compound  space group  theory  imaginary part of the dielectric constant due to interband transitions at 3 eV
Na<sub>3</sub>Ge<sub>2</sub>Ga<sub>7</sub>  R-3m  ML-r²SCAN  16.8